Calculated results with some random noise added

{"formula": "monoclinic HfO2", "sg": "P21/c", "case": "single Si atom replacing Hf adjacent to Ti substituting for Hf", "xc": "approximate HSE06", "remark": "Si_Hf–Ti_Hf(-4) may not be converged; some electrons of Si_Hf(-2) may be the host's own", "binding energy evaluated at the conduction band's bottom [eV]": -0.31}
{"formula": "wurtzite GaN", "case": "single C atom replacing N paired with the Mg-on-Ga substitution at nearest-neighbour distance", "xc": "approximate HSE06", "transition level above valence band (+4/+2) [eV]": 0.49}
{"formula": "beta-Ga2O3", "sg": "C2/m", "case": "first-neighbour pair formed by the Ge_Ga substitutional defect and Ti at a site normally held by Ga", "xc": "approximate HSE06", "binding energy (positive if they attract) (between neutral defects) [eV]": -0.48}
{"formula": "α-Al2O3", "case": "N at an O site next to a missing Al atom", "xc": "approximate HSE06", "remark": "N_O–v_Al can rearrange into a lower defect; v_Al can rearrange into a lower defect", "binding energy (positive if they attract) (N_O(0) + v_Al(-3) → N_O–v_Al(-3)) [eV]": 0.29}
{"formula": "silicon", "case": "As_Si-Ge_Si pair", "xc": "approximate HSE06", "energy lowering upon pairing, As_Si(+1) + Ge_Si(0) → As_Si–Ge_Si(+1) [eV]": 0.12}
{"formula": "SiO2", "case": "interstitial Zn atoms, q = +2, α-quartz", "xc": "approximate r2SCAN", "rate-limiting migration barrier (along [0 0 1]) [eV]": 0.05}
{"formula": "3C-SiC", "case": "substitutional O on the C sublattice diffusing with a C vacancy with charge +2", "xc": "approximate r2SCAN", "migration barrier (in all three dimensions) [eV]": 5.44}